ML estimates for possibly hypothetical materials

Compound  Symmetry  Case  Functional  Remark  Result
Pd₁₁Ge₆  P4̄m2, No. 115  -  ML-PBEsol  -  predicted band gap Eg 0.00 eV
MgMn₂S₃  Cmc2₁, No. 36  -  ML-r²SCAN  -  elastic shear modulus 18.7 GPa
monolayer BiOI contacted by NiSi₂(110)  -  -  ML-r²SCAN+rVV10  -  ideal work of separation (unrelaxed) 0.29 J/m^2
Li₂NiAl₂  P3̄m1, No. 164  -  ML-PBEsol  -  predicted band gap Eg 0.00 eV
La0.5Bi0.5ScO3/Sr0.5Pb0.5TiO3 on BiScO3(001)  -  -  an ML model of a dielectric-dependent hybrid + spin-orbit coupling  this method failed a lab check  barrier height for electrons going from La₀.₅Bi₀.₅ScO₃ to Sr₀.₅Pb₀.₅TiO₃ -1.06 eV
LiCaPO4  P31c  O migration by the vacancy mechanism, charge: -2, path: the easiest  ML-r²SCAN+rVV10 on a learned potential's paths  -  migration barrier Em 0.54 eV
melt-quenched amorphous hafnium boron germanium oxide (B/(Hf+B+Ge) = 0.35, Ge/(Hf+B+Ge) = 0.21)  -  -  ML-r²SCAN+rVV10  a learned potential made the glass  tensile modulus 90 GPa
MnV(Cr₂O₇)₂  P1, No. 1  -  ML-HSE06  -  electronic dielectric constant 4.77
KBr(001)–Fe(110) interface  -  -  ML-r²SCAN+rVV10 with HSE06 band edges  -  Schottky barrier height for electrons 1.86 eV
bilayer RhNiTe₄  -  -  ML-r²SCAN+rVV10  this method failed a lab check  work of adhesion 0.743 J/m^2
W₃Sn₂  P4/mmm, No. 123  point defect V_W[0], W-rich growth conditions  ML-r²SCAN  -  E_form 0.96 eV
Ti  P6₃/mmc, No. 194  dilute solid solution of silver  ML-r²SCAN  -  heat of solution with respect to the pure elemental solute 0.43 eV
ZrAuAl  P-62m  -  ML-r²SCAN  -  resistivity ρ at 300 K 65 micro-ohm cm
Sr₈Si₂Zn  P4/mmm, No. 123  -  ML-r²SCAN  -  plasma energy 1.51 eV
Ti₃Ru₅B₂  P4/mbm, No. 127  ruthenium diffusion via vacancies, path: the easiest  ML-r²SCAN on a learned potential's paths  -  migration barrier Em 3.06 eV
Ta₂O₅(110)–Os(0001) interface  -  -  ML-r²SCAN+rVV10 with HSE06 band edges  -  Schottky barrier height for electrons 1.94 eV
V₂AuN  R3̄m, No. 166  -  ML-r²SCAN  -  elastic shear modulus 91 GPa
Zr₄AgSi₄  Pm3̄m, No. 221  -  ML-r²SCAN  -  bulk modulus 132 GPa
HfNi₂As₂  P4/nmm, No. 129  -  ML-r²SCAN  -  predicted band gap Eg 0.00 eV
BaAg₂GeF₈  P2/m, No. 10  -  ML-r²SCAN  -  electronic dielectric constant 2.47
MgSSe (Se fraction 0.5)/In₀.₄₃₇₅Al₀.₁₂₅Ga₀.₄₃₇₅As₀.₇₅Sb₀.₂₅ heterojunction on a (001) GaSb substrate  -  -  ML-HSE06 + spin-orbit coupling  this method failed a lab check  barrier height for electrons going from MgS₀.₅Se₀.₅ to In₀.₄₃₇₅Al₀.₁₂₅Ga₀.₄₃₇₅As₀.₇₅Sb₀.₂₅ -0.94 eV
monolayer h-BN contacted by Ir(100)  -  -  ML-r²SCAN+rVV10  -  ideal work of separation (unrelaxed) 0.50 J/m^2
TiTa3Mg3Cr5  Pm  -  ML-r²SCAN  -  predicted band gap Eg 0.00 eV
BiTeO₄  C2, No. 5  -  ML-r²SCAN  -  hole effective mass mh* 2.07 mₑ
VRhGa2  C2/m  -  ML-r²SCAN+rVV10  -  elastic shear modulus 69 GPa
CaScO3  P4/m  -  ML-r²SCAN+U and PBEsol+U  -  electronic dielectric constant 4.31
BeGeN₂  R3m, No. 160  point defect N_Ge  ML-r²SCAN with HSE06 band edges  further charges may be stable  (1-/0) defect level above the top of the valence band 2.40 eV
monolayer TiS₃ contacted by Ni(100)  -  -  ML-r²SCAN+rVV10  -  ideal work of separation (unrelaxed) 3.44 J/m^2
melt-quenched amorphous SiAlON (20.6 at.% Si, 17.5 at.% Al, 50.7 at.% O and 11.1 at.% N)  -  -  ML-r²SCAN  a learned potential made the glass  E_form -2.61 eV/atom
melt-quenched amorphous zirconium tantalum silicon oxide (Ta/(Zr+Ta+Si) = 0.16, Si/(Zr+Ta+Si) = 0.11)  -  -  ML-r²SCAN  a learned potential made the glass  static k value 20.3
CaGa₄O₇  C2/c, No. 15  (100) slab, from the bulk band edges  ML-HSE06  -  ionization potential (IP) 7.72 eV
K6OBr2Cl2  C2/m  -  ML-DD-r²SCANH with spin-orbit coupling  -  predicted band gap Eg 4.83 eV